Surrogate-model predictions

β-Ga2O3 (space group C2/m), Ge on Ga's site next to W on Ga's site
functional: ML-estimated DFT-HSE06
binding energy for Ge_Ga• + W_Ga••• ⇌ (Ge_Ga–W_Ga)•••• (positive if bound): -1 eV

h-boron nitride (space group P6₃/mmc), complex of a N vacancy and a Cl-on-N substitution (V_N–Cl_N)
functional: estimated DFT-HSE06
remark: shallow levels aren't counted
(0/1-) level's depth below the conduction band minimum: 0.76 eV

zinc-blende gallium phosphide (space group F4̄3m), complex of a S-on-P substitution and a Mo-on-Ga substitution (S_P–Mo_Ga)
functional: ML-DFT-HSE06
binding energy for neutral defects (positive if bound): 1.39 eV

zinc-blende GaAs (space group F-43m), Cu on Ga's site next to P on Ga's site
functional: surrogate DFT-HSE06
remark: shallow levels aren't counted
(1+/0) level relative to the valence band maximum: 0.06 eV

ferroelectric orthorhombic hafnium oxide, complex of a Li interstitial and a K-on-Hf substitution (Liᵢ–K_Hf)
functional: ML-estimated DFT-HSE06
remark: shallow levels aren't counted
(2-/4-) level's depth below the conduction band minimum: 0.22 eV

monoclinic zirconia, complex of a Si-on-Zr substitution and a P-on-O substitution (Si_Zr–P_O)
functional: estimated DFT-HSE06
remark: shallow levels aren't counted
(5+/3+) level relative to the valence band maximum: 2.18 eV

wurtzite aluminum nitride (space group P6₃mc), complex of a N vacancy and a Fe-on-Al substitution (V_N–Fe_Al)
functional: ML-DFT-HSE06
binding energy for Fe_Al′ + V_N• ⇌ (Fe_Al–V_N)× (positive if bound): 1.77 eV

α-Al2O3 (space group R-3c), Ga on O's site next to W on Al's site
functional: ML-DFT-HSE06
binding energy for Fermi level in the middle of the gap (positive if bound): 2.39 eV